Machine-learning estimates, not calculations

| compound | functional | remark | result |
|---|---|---|---|
| cubic TmMg (100)/cubic RbI (100) stack | ML-r2SCAN+rVV10 | this method failed a lab check: work of separation | interface separation energy 0.45 J/m2 |
| tetragonal CaMoO₄ (001)/orthorhombic Gd₃NbO₇ (010) stack | ML-r2SCAN+rVV10 | - | interface separation energy 1.35 J/m2 |
| Ni (111)/TaSi₂ (10−11) (C40 structure) interface | ML-r2SCAN+rVV10 | this method has passed no lab check, and failed one on pairs that react | work of interfacial separation per unit area 4.19 J/m2 |
| cubic LaS (100)/orthorhombic YSi (010) stack | ML-r2SCAN+rVV10 | - | interface separation energy 0.95 J/m2 |
| cubic TiRu (100)/rhombohedral MoB₂ (10-14) stack | ML-r2SCAN+rVV10 | - | interface separation energy 4.38 J/m2 |
| Pt3Sn(111) on TiO2-ended BaTiO3(001) (cubic perovskite structure) | ML-r2SCAN+rVV10 | this method failed a lab check: a work of adhesion's change between two substrates | work of interfacial separation per unit area 1.1 J/m2 |
| fcc Pd (100)/orthorhombic Na₂S₅ (011) stack | ML-r2SCAN+rVV10 | this method failed a lab check: work of separation | interface separation energy 1.57 J/m2 |
| I4/mmm La2O2Te(103) on P42/mnm GeO2(110) | ML-r2SCAN+rVV10 | - | interface separation energy 1.05 J/m2 |
| monoclinic MoO₂ (010)/L12 HfIr₃ (110) stack | ML-r2SCAN+rVV10 | - | interface separation energy 2.44 J/m2 |
| orthorhombic BaGeO₃ (001)/orthorhombic PtF₄ (010) stack | ML-r2SCAN+rVV10 | - | interface separation energy 1.26 J/m2 |
| C15 ZrW₂ (111)/kagome CoSn (20-21) stack | ML-r2SCAN+rVV10 | - | interface separation energy 4.22 J/m2 |
| cubic Pd₁₃Te₃ (100)/cubic ScSb (100) stack | ML-r2SCAN+rVV10 | - | interface separation energy 2.22 J/m2 |
| monoclinic MoO₂ (10-1)/orthorhombic Cu₃Sn (100) stack | ML-r2SCAN+rVV10 | - | interface separation energy 1.13 J/m2 |
| ZrSi2-type HfGe₂ (010)/AlB2-type YbSi₂ (10-11) stack | ML-r2SCAN+rVV10 | - | interface separation energy 1.99 J/m2 |
| trigonal HfSe₂ (0001)/orthorhombic YCuS₂ (100) stack | ML-r2SCAN+rVV10 | - | interface separation energy 0.27 J/m2 |
| tetragonal Ti₅Te₄ (100)/FeB-type ZrGe (001) stack | ML-r2SCAN+rVV10 | - | interface separation energy 0.93 J/m2 |
| cubic Fe (100)/Pu2C3-type Y₂C₃ (100) stack | ML-r2SCAN+rVV10 | - | interface separation energy 2.54 J/m2 |
| orthorhombic PtGe (001)/tetragonal ZnSiAs₂ (100) stack | ML-r2SCAN+rVV10 | this method failed a lab check: work of separation | interface separation energy 1.5 J/m2 |
| B2 PrMg (110)/tetragonal Ti₂N (110) stack | ML-r2SCAN+rVV10 | - | interface separation energy 2.29 J/m2 |
| Al (111)/ZnO (10−10) (wurtzite structure) interface | ML-r2SCAN+rVV10 | this method failed a lab check: a work of adhesion's change between two substrates | work of interfacial separation per unit area 1.6 J/m2 |
| fcc Rh (100)/cubic ZrRu (100) stack | ML-r2SCAN+rVV10 | - | interface separation energy 5.53 J/m2 |
| Hf(0001) on PbO(001) (litharge structure) | ML-r2SCAN+rVV10 | this method failed a lab check: a work of adhesion's change between two substrates | work of interfacial separation per unit area 0.88 J/m2 |
| fcc Pb (100)/β-BaCu₄S₃ (021) stack | ML-r2SCAN+rVV10 | this method failed a lab check: work of separation | interface separation energy 0.75 J/m2 |
| R-3m RbErO2(0001) on R-3m Al4C3(0001) | ML-r2SCAN+rVV10 | - | interface separation energy 0.3 J/m2 |